# Predictions of a model fitted to DFT for materials that may not exist (not calculations)

the junction between GaAsSb (Sb content 93.75%) and ZnS0.25Se0.0625Te0.6875, (001) orientation, at the in-plane lattice constant of GaAs was studied in ML-HSE06 + SOC (remark: this method failed a lab check), where its conduction band offset E_c(ZnS0.25Se0.0625Te0.6875) − E_c(GaAs0.0625Sb0.9375) equals 0.25 eV.

Within ML-r2SCAN+U, Cd6O11F (Pm) is found to have an effective hole mass of 2.72 m0.

Ca3Au2Ga4 (C2/m) was studied in ML-DFT (r2SCAN), where its bare plasma frequency ω_pl equals 3.96 eV.

Within ML-DFT (r2SCAN), the (10-10) surface of ScZr2TaSnC3 (P63mc, #186) is found to have an electron work function of 3.50 eV.

Within ML-r2SCAN+rVV10, Pnma PdSi(011) on P63mc ZnO(10-10) (remark: this method failed a lab check) is found to have a work of interfacial separation of 1.94 J/m2.

BaAg2Te2 (P-3m1, #164) was studied in ML-DFT (r2SCAN), where its r2SCAN-calculated ε_inf equals 7.89.

amorphous SiO2 with a Co3V metal gate was studied in ML-DFT (r2SCAN) (remark: a learned potential made the glass), where its unrelaxed work of adhesion equals 1.31 J/m2.

Within ML-DFT (r2SCAN), Sc8As3PS4 (R3m, #160) is found to have a ΔH_f of -1.88 eV per atom.

Within ML-r2SCAN+rVV10 with HSE06 band edges, single-layer PtSe2/TiN(100) (remark: this method failed a lab check) is found to have a barrier height Φ_Bn of 0.49 eV.

amorphous Mg72W20Ge8 oxide was studied in ML-r2SCAN with HSE06's shift (remark: a learned potential made the glass; this method failed a lab check), where its estimated Tauc gap equals 4.46 eV.

Within ML-DFT (r2SCAN), Ti3N4H (P4mm, #99) is found to have a modulus of elasticity in shear of 114 GPa.

Within ML-DFT (r2SCAN), Sn3SiO5 (Pmc21, #26) is found to have a r2SCAN-calculated ε_inf of 5.04.

Within ML-hybrid DFT (HSE06), a strontium-for-silver substitution in Ca2AgBiS4 (Fmm2, #42) (remark: further charges may be stable) is found to have a (1+/0) donor level above the valence band of 1.27 eV.

C14H18O8 (P21) was studied in ML-DFT (r2SCAN), where its CBM effective mass equals 8.2 m0.

scheelite-type NaReO4 (at 300 kelvin) was studied in ML-DFT (r2SCAN), where its k_L (no isotope scattering) equals 0.99 W/(m K).

Within ML-r2SCAN+rVV10, melt-quenched amorphous lanthanum-germanium-arsenic-antimony (53 at.% La, 31 at.% Ge, 11 at.% As and 5 at.% Sb) (remark: a learned potential made the glass) is found to have an E_form of -0.87 eV per atom.

Within ML-r2SCAN+rVV10, melt-quenched amorphous Si0.275B0.637C0.088:H (9 at.% H, ρ = 2.080 g/cm³) (remark: a learned potential made the glass) is found to have a tensile modulus of 153 GPa.

Within ML-HSE06, on the structure from r2SCAN+U, FePaGe2O8 (I-4m2, #119) is found to have an optical dielectric constant ε_∞ calculated with HSE06 of 4.48.

A sulfur-for-chlorine substitution in TaI2Cl2 (Immm, #71) was studied in ML-r2SCAN+rVV10 with HSE06 band edges (remark: further charges may be stable), where its (0/1-) acceptor level above the valence band equals 1.15 eV.

In4AlSe6 (Cc) was studied in ML-hybrid DFT (HSE06), where its estimated E_gap equals 0.24 eV.

Within ML-r2SCAN+rVV10, cubic MgS(100) covered by β′-TaRu(101) (remark: this method failed a lab check) is found to have a work of interfacial separation of 1.52 J/m2.

melt-quenched amorphous Hf-Ba-La-O (cation ratio Hf:Ba:La = 56:25:19) was studied in ML-r2SCAN+rVV10 (remark: a learned potential made the glass), where its E_form equals -3.64 eV per atom.

Within ML-r2SCAN+rVV10, the (011) surface of AgInO2 (Pbcm) is found to have an IP of 5.64 eV.

Within ML-r2SCAN+rVV10 with HSE06 band edges, rhombohedral RbPrSe2(0001)/hexagonal WS2(0001) (remark: 4f levels left out) is found to have a valence band offset E_v(RbPrSe2) − E_v(WS2) of 1.13 eV.